CsCu<sub>3</sub>MnS<sub>4</sub> [P-43m, #215]; ML-r²SCAN; degree of transport spin polarisation 100 %
Ti<sub>2</sub>Ni<sub>3</sub>P<sub>3</sub> [Pnma, #62]; ML-r²SCAN; degree of transport spin polarisation 4 %
MgCoTa<sub>6</sub> [P4/mmm, #123]; ML-r²SCAN; degree of transport spin polarisation 3 %
Zr<sub>3</sub>Ni<sub>5</sub>Ga<sub>6</sub> [Pmmn, #59]; ML-r²SCAN; degree of transport spin polarisation 6 %